Surrogate-model predictions

cubic NiAl(110) deposited on hcp Er(10-11) | estimated r2SCAN+rVV10 | work of separation: 2.95 J/m²
orthorhombic Y3Ge4(001) deposited on hexagonal Zr5Si3(10-10) | estimated r2SCAN+rVV10 | work of separation: 2.55 J/m²
tetragonal ZrO2(001) deposited on tetragonal XeIF7(001) | estimated r2SCAN+rVV10 | work of separation: 0.32 J/m²
Pb(111) on RuB2(210) (ruthenium diboride structure) | estimated r2SCAN+rVV10 (remark: this method has passed no lab check, and failed one on pairs that react) | work of separation: 1.59 J/m²
hexagonal Ti5Si3(10-10) deposited on CsCl-type TbZn(110) | estimated r2SCAN+rVV10 | work of separation: 3.14 J/m²
cubic LuMg(100) deposited on tetragonal Nb21S8(110) | estimated r2SCAN+rVV10 | work of separation: 3.24 J/m²
hexagonal Hf(0001) deposited on L12 ScRh3(111) | estimated r2SCAN+rVV10 | work of separation: 5.12 J/m²
bcc W(110) deposited on hexagonal GaN(10-10) | estimated r2SCAN+rVV10 (remark: this method failed a lab check: work of separation) | work of separation: 3.09 J/m²